Surrogate-model predictions

Compound	Space group	System	Theory	Remark	Result
zinc-blende InP	F-43m	La_In-P_In pair	surrogate HSE06	shallow levels aren't counted	ε(+2/+1) referenced to the valence band edge 0.96 eV
Si2N2O	Cmc21	first-neighbour pair formed by W on the Si sublattice and the La-on-Si substitution	ML-predicted HSE06	shallow levels aren't counted	+2/+1 level below the conduction band minimum 6.13 eV
hexagonal BN	-	V_B-Mn_i complex	surrogate HSE06	-	binding energy (positive if they attract) (v_B(-2) + Mn_i(+1) → v_B–Mn_i(-1)) 6.51 eV
silicon	-	interstitial manganese paired with a N_i interstitial	ML-estimated HSE06	-	charge-conserving binding energy for Mn_i(+1) + N_i(-1) → Mn_i–N_i(0) 2.37 eV
anatase TiO2	-	Ga-on-Ti substitution and one P atom in place of a host O atom side by side	ML-predicted HSE06	-	binding energy (Fermi level at the conduction band's bottom) 0.31 eV
bixbyite In2O3	-	substitutional calcium on the indium sublattice next to substitutional nitrogen on the oxygen sublattice	ML-estimated HSE06	-	defect-pair binding energy for Ca_In(-1) + N_O(+4) → Ca_In–N_O(+3) 1.99 eV
α-quartz SiO2	-	complex of a single B atom replacing Si and interstitial Cu at nearest-neighbour separation	surrogate HSE06	shallow levels aren't counted	0/-2 level, VBM-referenced 6.86 eV
C	-	vacancy-mediated Br_C (V_C partner) carrying total charge +1, diamond-cubic	estimated HSE06	-	activation energy for migration 9.13 eV
monoclinic HfO2	P21/c	one B atom in place of a host Hf atom next to I occupying one O site	surrogate HSE06	shallow levels aren't counted	+2/0 level relative to the VBM 1.69 eV
CaF2	Fm-3m	Sn on Ca's site next to interstitial vanadium (V, which isn't a vacancy)	ML-hybrid DFT (HSE06)	-	Eb (> 0 is attractive) for neutral defects 1.34 eV
beta-Si3N4	-	nearest-neighbour configuration of C substituting for N and one Cd atom in place of a host Si atom	surrogate HSE06	-	binding energy in the neutral charge state 2.17 eV
BeO	-	interstitially diffusing C carrying total charge +4, wurtzite	ML-r2SCAN	-	migration barrier 2.37 eV